Machine-learning estimates, not calculations

- Ta2C(0001) (P-3m1)/TiGe2(111) (Fddd) interface: ML-predicted r²SCAN+rVV10 work per unit area to separate the interface into two free surfaces 3.81 J/m2
- PtSi(011) (Pnma)/Ru(10-10) (P63/mmc) interface: ML-predicted r²SCAN+rVV10 work per unit area to separate the interface into two free surfaces 3.83 J/m2
- Ti3B4(001) (Immm)/Ta2Ni(110) (I4/mcm) interface: ML-predicted r²SCAN+rVV10 work per unit area to separate the interface into two free surfaces 3.98 J/m2
- V(110) bonded to PtSi(011): ML-predicted r²SCAN+rVV10 (remark: this method has passed no lab check, and failed one on pairs that react) reversible work per unit area to separate the interface into two free surfaces 3.99 J/m2
- Os(0001) (P63/mmc)/PdAs2(111) (Pa-3) interface: ML-predicted r²SCAN+rVV10 work per unit area to separate the interface into two free surfaces 3.64 J/m2
- MgAg(110) (Pm-3m)/Li2Te(111) (Fm-3m) interface: ML-predicted r²SCAN+rVV10 (remark: this method failed a lab check: work of separation) work per unit area to separate the interface into two free surfaces 0.47 J/m2
- P63mc ZnO(10-10) on Pnma Sr2Si(100): ML-predicted r²SCAN+rVV10 work per unit area to separate the interface into two free surfaces 1.89 J/m2
- CuSe2(010) (Pnnm)/AgAlTe2(110) (I-42d) interface: ML-predicted r²SCAN+rVV10 (remark: this method failed a lab check: work of separation) work per unit area to separate the interface into two free surfaces 0.28 J/m2
- Y5Ge3(10-10) (P63/mcm)/InTe(100) (Fm-3m) interface: ML-predicted r²SCAN+rVV10 work per unit area to separate the interface into two free surfaces 1.84 J/m2
- Hf(0001) (P63/mmc)/Sb2Te3(0001) (R-3m) interface: ML-predicted r²SCAN+rVV10 (remark: this method failed a lab check: work of separation) work per unit area to separate the interface into two free surfaces 1.85 J/m2
- NbB2(10-11) (P6/mmm)/CaAg(010) (Cmcm) interface: ML-predicted r²SCAN+rVV10 work per unit area to separate the interface into two free surfaces 1.85 J/m2
- Fd-3m LaPt2(100) on Pnma ZrPtGe(100): ML-predicted r²SCAN+rVV10 work per unit area to separate the interface into two free surfaces 3.4 J/m2
- AgCoO2(0001) (P63/mmc)/TiO2(110) (P42/mnm) interface: ML-predicted r²SCAN+rVV10 work per unit area to separate the interface into two free surfaces 0.94 J/m2
- BeSiN2(010) (Pna21)/GaN(110) (F-43m) interface: ML-predicted r²SCAN+rVV10 work per unit area to separate the interface into two free surfaces 2.02 J/m2
- Ag2F(10-10) (P-3m1)/ZnSe(110) (F-43m) interface: ML-predicted r²SCAN+rVV10 (remark: this method failed a lab check: work of separation) work per unit area to separate the interface into two free surfaces 1.15 J/m2
- Pm-3m BaSnO3(110) on Fd-3m Lu2Ti2O7(110): ML-predicted r²SCAN+rVV10 work per unit area to separate the interface into two free surfaces 1.53 J/m2